Zr9Nb4Zn3Se5 has a room-temperature ML-estimated Debye characteristic temperature of 308 kelvins.
Figure 3. Structure of Mg(OAg)2 (P-3m1), whose ML-estimated formation enthalpy is -1.22 eV/atom.
Product: Nd3Ir(ClO2)3
ML-estimated band gap: 1.52 electron-volts
RT ML-estimated unit-cell parameter c of P4/nmm MgBi0.9Ba0.1TeO: 10.1 angstroms